Neural-network predictions (not calculations):

Calculations on Mg3AlIn2Cu6As12 (P3) with ML-r2SCAN meta-GGA yield a reflectance (dip in reflectance) of 36.2 %.
Calculations on scandium monoxide (P63/mmc) with ML-r2SCAN meta-GGA yield a reflectance (dip in reflectance) of 23.1 %.